Task: estimate the ML-r²SCAN result for Ni2Rh2AsP (space group P4mm).
Answer: S-wave velocity V_S 2.88 km/s

Q: What does ML-r²SCAN give for Sc2RhAs (space group Pmc21)?
A: The S-wave velocity V_S is 2.86 km/s.

Task: estimate the ML-r²SCAN result for tetragonal Mn₅S₄Se₄ (space group #119).
Answer: S-wave velocity V_S 2.18 km/s

Task: estimate the ML-r²SCAN+rVV10 result for monoclinic AgPSe₃Sn (space group #11).
Answer: S-wave velocity V_S 1.62 km/s

Task: estimate the ML-r²SCAN+rVV10 result for monoclinic BSe₄Sr₂ (space group #11).
Answer: S-wave velocity V_S 2.08 km/s

Task: estimate the ML-r²SCAN result for triclinic Ag₂Ga₆O₃Ti₅Zn₂ (space group #1).
Answer: S-wave velocity V_S 2.87 km/s

Task: estimate the ML-r²SCAN result for orthorhombic BCrW (space group #62).
Answer: S-wave velocity V_S 3.92 km/s

Q: What does ML-r²SCAN give for monoclinic AlO₄Ru (space group #13)?
A: The S-wave velocity V_S is 4.77 km/s.

Task: estimate the ML-r²SCAN result for monoclinic Ba₅Ga₄Sc₄ (space group #12).
Answer: S-wave velocity V_S 1.71 km/s

Q: What does ML-r²SCAN give for W4GeBeC2 (space group P-6m2)?
A: The S-wave velocity V_S is 3.10 km/s.

Task: estimate the ML-r²SCAN result for Y3ScMn21F39 (space group P63/mmc).
Answer: S-wave velocity V_S 2.69 km/s

Q: What does ML-r²SCAN+U give for monoclinic Fe₃In₄MnO₁₂ (space group #11)?
A: The S-wave velocity V_S is 3.41 km/s.

Task: estimate the ML-r²SCAN result for monoclinic Ca₂GePt₂Sn₃ (space group #8).
Answer: S-wave velocity V_S 2.00 km/s

Task: estimate the ML-r²SCAN+U result for monoclinic La₂Mo₃O₁₂ (space group #15).
Answer: S-wave velocity V_S 2.33 km/s

Task: estimate the ML-r²SCAN result for Al3Zn2O (space group P4132).
Answer: S-wave velocity V_S 3.14 km/s

Q: What does ML-r²SCAN give for rhombohedral BiF₆Mn (space group #166)?
A: The S-wave velocity V_S is 1.93 km/s.